These calculated values have been blurred a little, so none is exact

Crystal; Space group; System; Functional; Remark; Result
o-hafnium dioxide; Pca2_1, no. 29; pair made of hafnium-site yttrium and hafnium-site zirconium; approximate HSE06; -; binding energy of the complex (n-type limit, EF = Ec, positive means attraction) -0.01 eV
monoclinic ordered Hf0.5Zr0.5O2; Pc, no. 7; pair made of oxygen-site nitrogen and hafnium-site tungsten, ordered alloy structure; approximate HSE06; a level of N_O–W_Hf may be missing; binding energy of the complex ((N_O–W_Hf)³⁺ formed from N_O⁺ + W_Hf²⁺, positive means attraction) 0.45 eV